Machine-learning estimates, not calculations

Within ML-estimated r2SCAN+rVV10, a film of orthorhombic Ru$_5$Si$_3$(100) on fcc Au(110) is found to have a W$_{sep}$ of 2.97 J m⁻².
I4/mmm Hf3Te2(001) on I-4 Cu2ZnSnS4(100) was studied in ML-estimated r2SCAN+rVV10 (remark: this method failed a lab check: work of separation), where its W$_{sep}$ equals 0.58 J m⁻².